Estimates for ideal, clean interfaces

According to ML-predicted r2SCAN+rVV10, a P6₂22 NbSi₂(10-10)/P-3m1 Ti₂O(10-10) stack has a work of separation of 5.1 J/m^2.

At the ML-predicted r2SCAN+rVV10 level, a Pm-3m VIr₃(111)/P-3m1 Ta₂C(01-11) stack shows a work of separation of 4.7 J/m^2.

At the ML-predicted r2SCAN+rVV10 level, a P4/mmm MnPd(110)/P-3m1 Nd₂O₂Se(01-11) stack (remark: this method failed a lab check: work of separation) shows a work of separation of 1.2 J/m^2.

According to ML-predicted r2SCAN+rVV10, P63/mmc Ti2AlN(0001) on I4/mmm Pt2Si(100) has a work of separation of 4.8 J/m^2.

At the ML-predicted r2SCAN+rVV10 level, a Fm-3m YSb(100)/R-3m SrSn₂As₂(0001) stack shows a work of separation of 0.5 J/m^2.

According to ML-predicted r2SCAN+rVV10, a Pnma IrGe(001)/P6₃/mmc TaS₂(0001) stack has a work of separation of 1.1 J/m^2.

At the ML-predicted r2SCAN+rVV10 level, Cmcm BaPd(010) on Pnma LaCrO3(100) (remark: this method failed a lab check: work of separation) shows a work of separation of 1.1 J/m^2.

At the ML-predicted r2SCAN+rVV10 level, an I4/mmm In(101)/P6/mmm NdGa₂(10-11) stack shows a work of separation of 1.6 J/m^2.

At the ML-predicted r2SCAN+rVV10 level, a P-1 Mg₂V₂O₇(001)/Fm-3m BaSe(100) stack shows a work of separation of 0.5 J/m^2.

According to ML-predicted r2SCAN+rVV10, a P6₃mc CdSe(10-10)/I222 Ag₂BaSnS₄(001) stack has a work of separation of 0.5 J/m^2.

At the ML-predicted r2SCAN+rVV10 level, a Fd-3m LiGa(110)/I-42d AgAlTe₂(110) stack (remark: this method failed a lab check: work of separation) shows a work of separation of 1 J/m^2.

According to ML-predicted r2SCAN+rVV10, a P6₃/m Nb₃S₄(10-10)/Pm-3m SmRh(100) stack has a work of separation of 2.4 J/m^2.

According to ML-predicted r2SCAN+rVV10, a Pnnm PtGe₂(110)/Fm-3m Rh(100) stack has a work of separation of 3.9 J/m^2.

At the ML-predicted r2SCAN+rVV10 level, I4/mmm Ba2SnO4(001) on C2/m In2Si2O7(110) shows a work of separation of 0.8 J/m^2.

At the ML-predicted r2SCAN+rVV10 level, a P2₁/m HfTe₃(001)/R-3m PtCoO₂(0001) stack shows a work of separation of 2.9 J/m^2.

At the ML-predicted r2SCAN+rVV10 level, a R-3m CuRhO₂(10-14)/Pm-3m Ca₃PN(110) stack shows a work of separation of 2.1 J/m^2.

At the ML-predicted r2SCAN+rVV10 level, R3m MoS2(0001) on Amm2 BaTiO3(100) shows a work of separation of 0.6 J/m^2.

According to ML-predicted r2SCAN+rVV10, R3m MoS2(0001) on I4/mmm K2MgH4(001) has a work of separation of 0.3 J/m^2.

At the ML-predicted r2SCAN+rVV10 level, a Pnma Sr₂Ge(010)/Pnma YCrO₃(110) stack shows a work of separation of 2 J/m^2.

According to ML-predicted r2SCAN+rVV10, a Pm-3m LuMg(100)/Pm-3m MgAg(100) stack has a work of separation of 2.6 J/m^2.

According to ML-predicted r2SCAN+rVV10, Pm-3n Nb3Sn(111) on P-3m1 Ti2O(10-10) has a work of separation of 4.1 J/m^2.

According to ML-predicted r2SCAN+rVV10, I4/mcm CoSn2(110) on P63/mmc MgMoN2(10-10) (remark: this method failed a lab check: work of separation) has a work of separation of 1.5 J/m^2.

At the ML-predicted r2SCAN+rVV10 level, a Fm-3m Co(111)/Pm-3m RuAl(100) stack shows a work of separation of 4.6 J/m^2.

At the ML-predicted r2SCAN+rVV10 level, B₂O₃(01−11) covered by Ti(0001) (remark: this method failed a lab check: a work of adhesion's change between two substrates) shows a work of separation of 1.4 J/m^2.